According to ML-r2SCAN+rVV10, AgBSeS in Cm, No. 8 (remark: without LO-TO splitting) has a highest phonon wavenumber at q = 0 (without LO–TO splitting) of 736 1/cm. At the ML-r²SCAN level, ordered CuIn0.5Ga0.5S2 in I-4, No. 82 (remark: without LO-TO splitting) shows a highest phonon wavenumber at q = 0 (without LO–TO splitting) of 345 1/cm. According to ML-r²SCAN, ordered Na0.5Li0.5ReO4 in I41/a, No. 88 (remark: without LO-TO splitting) has a highest phonon wavenumber at q = 0 (without LO–TO splitting) of 991 1/cm. According to ML-r2SCAN+U, lanthanum ferroborate in Amm2, No. 38 (remark: without LO-TO splitting) has a highest phonon wavenumber at q = 0 (without LO–TO splitting) of 1388 1/cm. According to ML-r2SCAN+U, BaPb2F6 in I4/mmm (remark: without LO-TO splitting) has a highest phonon wavenumber at q = 0 (without LO–TO splitting) of 328 1/cm. According to ML-r2SCANh, GeMoO4 in I41/a, No. 88 (remark: without LO-TO splitting) has a highest phonon wavenumber at q = 0 (without LO–TO splitting) of 816 1/cm. At the ML-r²SCAN level, Sc18Mo2TeO36 in Cc, No. 9 (remark: without LO-TO splitting) shows a highest phonon wavenumber at q = 0 (without LO–TO splitting) of 799 1/cm. At the ML-HSE level, La6CaO4(PO4)4 in P-1, No. 2 (remark: without LO-TO splitting) shows a highest phonon wavenumber at q = 0 (without LO–TO splitting) of 1095 1/cm. According to ML-r2SCAN+rVV10, Tl2CuSn2Te8Au3 in P1, No. 1 (remark: without LO-TO splitting) has a highest phonon wavenumber at q = 0 (without LO–TO splitting) of 208 1/cm. According to ML-r²SCAN, Rb3Mn7Ag2Ge2S18 in C2/m, No. 12 (remark: without LO-TO splitting) has a highest phonon wavenumber at q = 0 (without LO–TO splitting) of 389 1/cm. At the ML-r2SCAN+rVV10 level, ordered Sn1.5Ge1.5Bi2Te6 in R3, No. 146 (remark: without LO-TO splitting) shows a highest phonon wavenumber at q = 0 (without LO–TO splitting) of 175 1/cm. At the ML-r2SCANh level, Ba2Mg2As2O in C2/m (remark: without LO-TO splitting) shows a highest phonon wavenumber at q = 0 (without LO–TO splitting) of 483 1/cm.